{"formula": "Ba₃O₈W₃", "sg": "Cmmm, No. 65", "case": "neutral O vacancy, O-rich conditions", "xc": "ML-DFT (r2SCAN)", "defect formation enthalpy ΔHf [eV]": 5.47}